BaGeS3 (space group Pnma, No. 62), at 300 K
functional: ML-r2SCAN+rVV10
phonon frequency below which 50% of the heat is carried: 34.1 cm-1